Surrogate-model predictions

* Li(110) on B-ended HfB2(0001) (aluminium diboride structure): estimated r²SCAN+rVV10 (remark: this method has passed no lab check, and failed one on pairs that react) work of separation W_sep 4.31 J m⁻²
* pyrochlore Bi2Ru2O7(111) with a cubic V3Sb(111) overlayer: estimated r²SCAN+rVV10 work of separation W_sep 4.34 J m⁻²
* cubic Rb3AuO(110) with a rhombohedral B6As(10-11) overlayer: estimated r²SCAN+rVV10 work of separation W_sep 0.53 J m⁻²
* hexagonal BeO(10-10) with an orthorhombic BaCl2(001) overlayer: estimated r²SCAN+rVV10 work of separation W_sep 0.46 J m⁻²
* cubic Cs2PtCl6(100) with a tetragonal Nb4N5(001) overlayer: estimated r²SCAN+rVV10 (remark: this method failed a lab check: work of separation) work of separation W_sep 0.52 J m⁻²
* β-W(111) with a hexagonal Ti5Si3(0001) overlayer: estimated r²SCAN+rVV10 work of separation W_sep 5.72 J m⁻²
* cubic TiC(100) with a cubic PdCu3(100) overlayer: estimated r²SCAN+rVV10 work of separation W_sep 2.71 J m⁻²
* Pm-3m TmIn3(111) on Pm-3m SmRh(111): estimated r²SCAN+rVV10 work of separation W_sep 2.61 J m⁻²
* hexagonal Li3As(0001) with an orthorhombic Ca3VN3(001) overlayer: estimated r²SCAN+rVV10 work of separation W_sep 0.98 J m⁻²
* trigonal Er2O2Se(0001) with a tetragonal MgF2(110) overlayer: estimated r²SCAN+rVV10 work of separation W_sep 0.88 J m⁻²
* Ti(0001) in contact with rock salt-type TaN(001): estimated r²SCAN+rVV10 (remark: this method has passed no lab check, and failed one on pairs that react) work of separation W_sep 3.69 J m⁻²
* Pbam Ti9Se2(010) on Pm-3m HfRu(100): estimated r²SCAN+rVV10 work of separation W_sep 3.7 J m⁻²